Output of a DFT surrogate for known or invented materials (not first-principles results):

When carbon on the nitrogen site in SrSi6N8 (#44) is calculated with ML-r2SCAN with HSE06 band edges (remark: further charges may be stable), the transition level above valence band (+1/0) is 0.41 eV.

We ran ML-HSE06 on antimony on the tin site in CaSnSb2 (#122) (remark: further charges may be stable) and found that its transition level above valence band (+1/0) is 0.54 eV.

When thulium on the cadmium site in CdSiP2 chalcopyrite is calculated with ML-r2SCAN with HSE06 band edges (remark: further charges may be stable; 4f levels left out), the transition level above valence band (+1/0) is 1.92 eV.

When hydrogen on the oxygen site in orthorhombic Sc2Mo3O12 is calculated with ML-r2SCAN with HSE06 band edges (remark: further charges may be stable), the transition level above valence band (+1/0) is 4.04 eV.

When cobalt on the tantalum site in ScTaO4 (#13) is calculated with ML-HSE06 (remark: further charges may be stable), the transition level above valence band (+1/0) is 0.78 eV.

We ran ML-r2SCAN+rVV10 with HSE06 band edges on sulfur on the titanium site in YMgTiS4 (#74) (remark: further charges may be stable) and found that its transition level above valence band (+1/0) is 0.48 eV.

When an oxygen-site vacancy in MgHf2O5 (#63) is calculated with ML-r2SCAN with HSE06 band edges (remark: further charges may be stable), the transition level above valence band (+1/0) is 4.33 eV.

We ran ML-HSE06 on a hydrogen interstitial defect in HgCd2Te3 (#36) (remark: further charges may be stable) and found that its transition level above valence band (+1/0) is 1.05 eV.

When a fluorine-site vacancy in YAuF6 (#130) is calculated with ML-HSE06 (remark: further charges may be stable), the transition level above valence band (+1/0) is 2.05 eV.

We ran ML-HSE06 on lithium on the zinc site in ZnGa2Te4 (#82) (remark: further charges may be stable) and found that its transition level above valence band (+1/0) is 0.01 eV.

When aluminum on the magnesium site in MgHg3S4 (#215) is calculated with ML-r2SCAN+rVV10 with HSE06 band edges (remark: further charges may be stable), the transition level above valence band (+1/0) is 1.36 eV.

When sulfur on the boron site in Cs2B2TeS3 (#5) is calculated with ML-r2SCAN with HSE06 band edges (remark: further charges may be stable), the transition level above valence band (+1/0) is 0.82 eV.

When fluorine on the selenium site in Nd2TeSe2 (#71) is calculated with ML-r2SCAN+rVV10 with HSE06 band edges (remark: further charges may be stable; 4f levels left out), the transition level above valence band (+1/0) is 2.03 eV.

We ran ML-DD-RSH-CAM on a tin interstitial in SnAs2S6 (#146) (remark: further charges may be stable) and found that its transition level above valence band (+1/0) is 1.79 eV.

We ran ML-HSE06 on nitrogen on the scandium site in ScAl7N8 (#8) (remark: further charges may be stable) and found that its transition level above valence band (+1/0) is 2.38 eV.

We ran ML-r2SCAN with HSE06 band edges on sulfur on the nitrogen site in GaN (#186) (remark: further charges may be stable) and found that its transition level above valence band (+1/0) is 3.20 eV.

When a hydrogen interstitial defect in In2O(PO4) (#2) is calculated with ML-HSE06 (remark: further charges may be stable), the transition level above valence band (+1/0) is 3.15 eV.

When phosphorus on the aluminum site in Al2Ga9Sb3P8 (#8) is calculated with ML-HSE06 (remark: further charges may be stable), the transition level above valence band (+1/0) is 0.84 eV.

We ran ML-DD-RSH-CAM on V on Mg's site in Mg2Cd2TeSe3 (C2) (remark: further charges may be stable) and found that its transition level above valence band (+1/0) is 1.52 eV.

When a phosphorus interstitial in Be2SnGeP4 (#82) is calculated with ML-r2SCAN with HSE06 band edges (remark: further charges may be stable), the transition level above valence band (+1/0) is 0.77 eV.

We ran ML-r2SCAN with HSE06 band edges on tungsten on the zinc site in Zn2WSe4 (#15) (remark: further charges may be stable) and found that its transition level above valence band (+1/0) is 0.46 eV.

When sulfur on the nitrogen site in Mg2NF (#141) is calculated with ML-r2SCAN with HSE06 band edges (remark: further charges may be stable), the transition level above valence band (+1/0) is 3.59 eV.

We ran ML-r2SCAN with HSE06 band edges on scandium on the indium site in ScIn17N18 (#160) (remark: further charges may be stable) and found that its transition level above valence band (+1/0) is 0.01 eV.

When sulfur on the barium site in Ba2HgS5 (#62) is calculated with ML-DD-RSH-CAM (remark: further charges may be stable), the transition level above valence band (+1/0) is 0.75 eV.